These calculated values have been blurred a little, so none is exact

{"formula": "monoclinic hafnium(IV) oxide", "case": "interstitial Mo (Mo(i)) diffusion, q=+2, unpaired electrons: 2", "xc": "approximate r2SCAN", "energy barrier for migration along [1 0 1] [eV]": 2.62}
{"formula": "4H-carborundum", "case": "Vac(Si)-mediated Ga(Si) diffusion, q=-2, unpaired electrons: 3", "xc": "approximate r2SCAN", "remark": "The lowest form has the vacancy as far from the guest as the definition allows, so they may repel, and be kept together only by the definition; At the lowest form or the saddle a carrier is only weakly bound, and spreads over much of the supercell; If the spin changes on the way, to 1 unpaired electrons, the barrier in r2SCAN could be as low as 3.64 eV; If the spin changes on the way, to 1 unpaired electrons, the barrier in HSE06 could be as low as 3.52 eV", "E_mig within the (0 0 1) plane [eV]": 3.88}
{"formula": "Al2O3", "sg": "C2/m", "case": "Ag migration by the interstitial mechanism, θ-phase, charge +1", "xc": "approximate r2SCAN", "remark": "The lowest form's or the saddle's largest moves, in the smaller cell and then in HSE06, add up to over 0.8 Å, so HSE06's value is less sure", "energy barrier for migration along [0 1 0] [eV]": 0.32}